Estimated by a model fitted to DFT

Within ML-r2SCAN+rVV10, TiO2(112) (I41/amd) on an orthorhombic Bi2GeO5(110) substrate is found to have a work of separation of 0.64 J/m².
La(111) deposited on B-terminated TaB2(0001) was studied in ML-r2SCAN+rVV10 (remark: this method has passed no lab check, and failed one on pairs that react), where its work of separation equals 3.77 J/m².
Within ML-r2SCAN+rVV10, P-3m1 PdTe2(0001) on P63/mmc ScAl3C3(0001) (remark: this method failed a lab check: work of separation) is found to have a work of separation of 1.38 J/m².
Within ML-r2SCAN+rVV10, Fm-3m Al(111) on Pnma TiSi(110) is found to have a work of separation of 2.17 J/m².
Within ML-r2SCAN+rVV10, Immm V3B4(001) on Cmc21 Cs2S3(110) (remark: this method failed a lab check: work of separation) is found to have a work of separation of 1.24 J/m².
Within ML-r2SCAN+rVV10, B2 ErMg(100) on a B2 TiTc(111) substrate is found to have a work of separation of 3.6 J/m².
Within ML-r2SCAN+rVV10, hexagonal SrPd5(10-10) on a rhombohedral YOF(0001) substrate (remark: this method failed a lab check: work of separation) is found to have a work of separation of 0.64 J/m².
hexagonal Nb5N6(0001) on a cubic TiRu(111) substrate was studied in ML-r2SCAN+rVV10, where its work of separation equals 4.04 J/m².